* AlAsP (93.75% P)/AlGaP (81.25% Al) grown on GaAs₀.₁₈₇₅P₀.₈₁₂₅(001): ML-HSE06 with spin–orbit coupling (remark: this method failed a lab check) hole barrier from the first layer into the second -0.07 eV
* hexagonal VP (101̄0)/cubic Y₂O₃ (110) stack: ML-r2SCAN+rVV10 (remark: this method failed a lab check) work of separation 1.07 J/m²
* monolayer WS2 on HfTe2: ML-r2SCAN+rVV10 with HSE06 band edges (remark: this method failed a lab check) electron barrier 1.06 eV
* LaZr₄Zn₅ [P4/mmm], (001)-oriented surface: ML-r²SCAN surface energy 1.31 J/m²